Estimates, from a fitted model

# ML-estimated high-frequency dielectric constant; ML-estimated Youngs modulus [GPa]; ML-estimated coefficient of linear thermal expansion [10⁻⁶ K⁻¹]
Zn2BF7 2.0 58 14.3
Tb2Te4S11 8 40 16.5
Ag4Lu2Ge2Te4S3 9 45 12.2
GaAs0.88Bi0.12 13 100 6.2
Sn2InMg2Na3P6 8 58 17.0
Al0.64In0.13Ga0.23N0.8P0.2 5.3 220 4.5
RbCl2 2.6 13 41.9
CoBi0.21Sb1.79Te4 (R-3m) 33 49 16.8
Al0.95Ga0.05N 4.2 310 4.0
HgCs4Cl6 2.6 14 35.7
Si2C2O7 2.2 45 15.8
H3In(AsO4)2 2.9 65 13.5
BiAsTeS2 19 45 15.5
Pb1.83Mg1.25Ta0.75O6.39 4.9 170 8.4
HgIn4P3.5N0.5O 10 79 6.1
Cs3ClBr4 2.8 12 42.8
Fe11Si19 23 300 8.7
S0.99Ag0.01N2 3.7 14 33.0
CrMnCs3O8 3.7 30 24.9
Pb0.61Sn0.39Te 39 62 21.1
HgNbErS5 8 70 11.7
NiK4F6 1.9 50 27.4
Mg0.9Nb2.8Cr0.2S6 13 130 10.9
CoZn3Si3P7 12 140 7.3